TiMnNiN (F-43m, #216) was studied in ML-HSE06 hybrid DFT, where its predicted Eg equals 0.00 eV.
K2NbF7 (P2_1/c, #14) was studied in ML-HSE06 hybrid DFT, where its predicted Eg equals 7.03 eV.
Within ML-HSE06 with spin-orbit coupling, ScTaIr2Sb2 (I-42d, #122) is found to have a predicted Eg of 1.26 eV.
Within ML-GW (G₀W₀@r²SCAN), K2MgTiS4 (P2_12_12_1, #19) is found to have a predicted Eg of 4.26 eV.
La2ZnCoO6 (R-3) was studied in ML-HSE06 hybrid DFT, where its predicted Eg equals 2.35 eV.
Ra2Ca2O4 (Pbam, #55) was studied in ML-DD-r²SCANH with spin-orbit coupling, where its predicted Eg equals 4.80 eV.
K3NbTe4 (I-43m, #217) was studied in ML-HSE06 hybrid DFT, where its predicted Eg equals 1.49 eV.
Within ML-G0W0 with spin-orbit coupling, CuIn2Te2S2 (Cccm, #66) is found to have a predicted Eg of 0.72 eV.